Surrogate-model predictions

monoclinic hafnium(IV) oxide, As_{Hf}-Zr_{Hf} by ML-estimated HSE06 → pair binding energy (E_F at the CBM, isolated defects minus complex) 0 eV
h-boron nitride [P6_3/mmc], F_{N}-H_{i} by surrogate HSE06 → pair binding energy ((F_{N}-H_{i}) (q = +1) formed from F_{N} (q = 0) + H_{i} (q = +1), isolated defects minus complex) 4.29 eV
β-gallium sesquioxide [C2/m], Se_{O}-Sn_{Ga} by ML-estimated HSE06 → pair binding energy (neutral pair from neutral constituents, isolated defects minus complex) -0.17 eV
monoclinic ZrO2 [P21/c], Ta on Zr's site next to interstitial C by ML-predicted HSE06 → pair binding energy ((Ta_{Zr}-C_{i}) (q = -1) formed from Ta_{Zr} (q = +1) + C_{i} (q = -2), isolated defects minus complex) 0.95 eV
alpha-quartz silicon(IV) oxide, Fe_{i}-H_{i} by ML-HSE06 → pair binding energy ((Fe_{i}-H_{i}) (q = +1) formed from Fe_{i} (q = 0) + H_{i} (q = +1), isolated defects minus complex) 0.91 eV
4H-SiC [P63mc], vacancy of C next to interstitial Mn by ML-predicted HSE06 → pair binding energy (neutral pair from neutral constituents, isolated defects minus complex) 3.48 eV
hexagonal gallium mononitride, P_{Ga}-Sc_{Ga} by ML-HSE06 → pair binding energy (E_F at the VBM, isolated defects minus complex) 0.19 eV
zincblende Si0.5Ge0.5, B_{Si}-Ge_{i}, an ordered alloy by ML-estimated HSE06 → pair binding energy (E_F at midgap, isolated defects minus complex) 1.14 eV
rutile germanium(IV) oxide [P4_2/mnm], Ga_{Ge}-In_{Ge} by estimated HSE06 → pair binding energy ((Ga_{Ge}-In_{Ge}) (q = -2) formed from Ga_{Ge} (q = -1) + In_{Ge} (q = -1), isolated defects minus complex) -0.43 eV
ordered Hf0.5Zr0.5O2 [Pc], Ge_{Hf}-O_{i}, an ordered alloy by ML-HSE06 → pair binding energy (E_F at midgap, isolated defects minus complex) 0.52 eV
elemental silicon-I, Sb_{Si}-Cr_{i} by estimated HSE06 → pair binding energy ((Sb_{Si}-Cr_{i}) (q = +2) formed from Sb_{Si} (q = +1) + Cr_{i} (q = +1), isolated defects minus complex) -0.36 eV
C [Fd-3m], F on C's site next to Zn on C's site by surrogate HSE06 → pair binding energy ((F_{C}-Zn_{C}) (q = +2) formed from F_{C} (q = +2) + Zn_{C} (q = 0), isolated defects minus complex) 5.05 eV
wurtzite aluminium nitride, C_{i}-O_{i} by estimated HSE06 → pair binding energy (neutral pair from neutral constituents, isolated defects minus complex) 2.48 eV
zircon-type hafnium(IV) silicate, C_{Hf}-Mn_{i} by ML-estimated HSE06 → pair binding energy ((C_{Hf}-Mn_{i}) (q = -1) formed from C_{Hf} (q = -1) + Mn_{i} (q = 0), isolated defects minus complex) 4.03 eV
wurtzite beryllium monoxide, Ba_{Be}-Na_{Be} by surrogate HSE06 → pair binding energy ((Ba_{Be}-Na_{Be}) (q = -1) formed from Ba_{Be} (q = 0) + Na_{Be} (q = -1), isolated defects minus complex) 0.44 eV
zincite (zinc monoxide), N_{O}-K_{i} by surrogate HSE06 → pair binding energy (E_F at the VBM, isolated defects minus complex) -1.07 eV
hexagonal lanthanum sesquioxide, Hf_{La}-Na_{La} by ML-HSE06 → pair binding energy ((Hf_{La}-Na_{La}) (q = -2) formed from Hf_{La} (q = 0) + Na_{La} (q = -2), isolated defects minus complex) 0.34 eV
zincblende gallium monoarsenide [F-43m], Nb_{Ga}-Ni_{i} by ML-HSE06 → pair binding energy (E_F at midgap, isolated defects minus complex) 0.24 eV